Output of a DFT surrogate for materials that may not exist

Task: estimate the ML-r2SCAN+U result for IrSn7Mn2Sr7O20 (space group R3m, rhombohedral).
Answer: enthalpy of formation -2.25 eV/atom

Task: estimate the ML-HSE06 result for Be incorporated on the B sublattice in LuBO3 (space group R-3c, rhombohedral) (remark: further charges may be stable).
Answer: (0/−) defect level above the top of the valence band 0.93 eV

Task: estimate the ML-r2SCAN result for Rh2Pd5Nb5Na8K8 (space group R-3m, rhombohedral).
Answer: plasma frequency 2.10 eV

Task: estimate the ML-r2SCAN result for Ti2Mn2Ge2AgP (space group P-4m2, tetragonal).
Answer: enthalpy of formation -0.42 eV/atom

Task: estimate the ML-r2SCAN result for V2MgO4 (space group I41/amd, tetragonal).
Answer: shear elastic modulus 66 GPa

Q: What does an ML model of a learned potential give for amorphous Al41Si31La28 oxide?
A: The density (d) is 3.83 g/cm^3.

Task: estimate the ML model of the study of a defect (r2SCAN, against HSE06's band edges, with one trapped carrier's self-interaction removed) result for interstitial As in Ti3SnO8 (space group P2) (remark: further charges may be stable).
Answer: defect formation energy at mid-gap under the most favorable growth conditions -1.26 eV

Task: estimate the ML-r2SCAN result for AlZn2Au2MgRh2 (space group P-4m2, tetragonal).
Answer: predicted energy band gap 0.00 eV

Q: What does an ML model of a learned potential give for a-Si0.56Y0.44O1.08N0.46?
A: The density (d) is 3.93 g/cm^3.

Task: estimate the ML-r2SCAN result for Al2GaCuO5 (space group Pmmm, orthorhombic).
Answer: predicted energy band gap 1.67 eV

Task: estimate the ML-r2SCAN result for ZnScInF6 (space group P312).
Answer: clamped-ion dielectric permittivity ε(∞) 2.54

Q: What does ML-r2SCAN+rVV10 with HSE06 band edges give for rhombohedral KPrO2(10-14) covered by tetragonal Zr2Si(101) (remark: this method failed a lab check; 4f levels left out)?
A: The electron barrier height is 1.00 eV.

Task: estimate the ML-DD-r2SCANH result for SnAl2BeN4 (space group Pmn21, orthorhombic).
Answer: predicted energy band gap 4.56 eV

Q: What does ML-r2SCAN give for a-Ta2O5-SiO2-Ga2O3-TiO2 (molar ratio 34.5:37.4:9.4:18.7) (remark: a learned potential made the glass)?
A: The DC dielectric constant is 12.2.

Q: What does ML-r2SCAN give for the (0001) surface of PbTi5C4 (space group P63/mmc, hexagonal)?
A: The electron work function is 4.73 eV.

Q: What does ML-r2SCAN+rVV10 give for Hg3Sn3Tl2Cs4Te6Se6 (space group Fmm2, orthorhombic)?
A: The electron effective mass is 0.50 m_0.